{"formula": "Ti-Mn-Bi compound Ti4MnBi2", "sg": "No. 140", "xc": "ML-DFT (r2SCAN)", "DOS at the Fermi level (SOC included) [per eV per atom]": 0.406}
{"formula": "Th2N2S", "sg": "No. 137", "xc": "ML-DFT (r2SCAN)", "total magnetic moment per atom [μ_B/atom]": 0.000}
{"formula": "rubidium lanthanum aluminum oxide Rb2La3Al3O10", "sg": "No. 155", "xc": "ML-DFT (r2SCAN)", "strongest infrared line wavenumber [cm⁻¹]": 669}
{"formula": "InPSeS3", "sg": "No. 1", "xc": "ML-DFT (r2SCAN)", "average phonon frequency [cm⁻¹]": 232}
{"formula": "hafnium titanium tin oxide HfTiSnO6", "sg": "No. 102", "xc": "ML-DFT (r2SCAN)", "ab-plane effective electron mass [m_e]": 2.05}
{"formula": "lead titanium oxide Pb3Ti2O7", "sg": "No. 36", "xc": "ML-DFT (r2SCAN)", "highest shear-mode piezoelectric charge coefficient [pC/N]": 199}
{"formula": "Pd3Sn/AlGaN2(000-1) Schottky contact", "xc": "ML-r2SCAN with HSE06 band edges", "remark": "this method failed a lab check", "hole Schottky barrier [eV]": 1.35}
{"formula": "AgSc5Se8", "sg": "F-43m", "xc": "ML-DFT (r2SCAN)", "maximum effective transverse piezoelectric coefficient e31,f [C/m²]": 0.063}